Neural-network predictions for materials that may not exist (not simulated directly)

bismuth orthotantalate [P1], at 300 kelvin by ML-DFT-r2SCAN -> four phonon percent of heat carrying phonons scattering 13.8
Be2Al2TeS3 [C2], at 300 K by ML-DFT-r2SCAN -> four phonon percent of heat carrying phonons scattering 4.13
lithium magnesium nitride [P21/c], at 300 kelvin by ML-DFT-r2SCAN -> four phonon percent of heat carrying phonons scattering 5.37
PbCoFeF6 [P42nm], at 300 kelvin by ML-r2SCAN+U -> four phonon percent of heat carrying phonons scattering 16.8
CdIn2SiN4 [C2/c], at 300 kelvin by ML-DFT-r2SCAN -> four phonon percent of heat carrying phonons scattering 5.38
thallium tetrafluoroberyllate [Pnma], at 300 kelvin by ML-DFT-r2SCAN -> four phonon percent of heat carrying phonons scattering 29.9
Ag2S5 [I4/m], at 300 kelvin by ML-r2SCAN+rVV10 -> four phonon percent of heat carrying phonons scattering 21.7
dimagnesium diphosphate [P-1], at 300 kelvin by ML-DFT-r2SCAN -> four phonon percent of heat carrying phonons scattering 13.6
InPaO4 [Pnc2], at 300 kelvin by ML-DFT-r2SCAN -> four phonon percent of heat carrying phonons scattering 4.72
Ga2Ti2O7 [C2/m], at 300 kelvin by ML-DFT-r2SCAN -> four phonon percent of heat carrying phonons scattering 15.2
NiPdO3 [R-3], at 300 kelvin by ML-r2SCAN+U -> four phonon percent of heat carrying phonons scattering 3.23
Mn3CrSbF14 [P21], at 300 kelvin by ML-r2SCAN+U -> four phonon percent of heat carrying phonons scattering 20.4
GdGa8Bi3O18 [P63], at 300 kelvin by ML-r2SCAN+U -> four phonon percent of heat carrying phonons scattering 13.3
Y2Zn2Se5 [Pmn21], at 300 kelvin by ML-r2SCAN+rVV10 -> four phonon percent of heat carrying phonons scattering 10.1
Yb3Hg2Bi3Cl2O10 [Cmc21], at 300 kelvin by ML-DFT-r2SCAN -> four phonon percent of heat carrying phonons scattering 15.3
H7C4S4OF3 [F-43m], at 300 kelvin by ML-r2SCAN+rVV10 -> four phonon percent of heat carrying phonons scattering 22.9
BaCdGa4O8 [Imm2], at 300 kelvin by ML-DFT-r2SCAN -> four phonon percent of heat carrying phonons scattering 15.6
InNbWO6 [Ima2], at 300 kelvin by ML-r2SCAN+U -> four phonon percent of heat carrying phonons scattering 20.1
LiScPtSi [F-43m], at 300 kelvin by ML-DFT-r2SCAN -> four phonon percent of heat carrying phonons scattering 5.9
Zn2ThSiP4 [I-4], at 300 kelvin by ML-DFT-r2SCAN -> four phonon percent of heat carrying phonons scattering 7.8
LaLuO3 [Pnma], at 300 K by ML-DFT-r2SCAN -> four phonon percent of heat carrying phonons scattering 20.0
Na2GdF5 [Pnma], at 300 kelvin by ML-DFT-r2SCAN -> four phonon percent of heat carrying phonons scattering 14.2
Ga2CrScO6 [R3], at 300 kelvin by ML-r2SCAN+U -> four phonon percent of heat carrying phonons scattering 4.10
Sr2BaTeO6 [P21/c], at 300 kelvin by ML-r2SCAN+U -> four phonon percent of heat carrying phonons scattering 17.6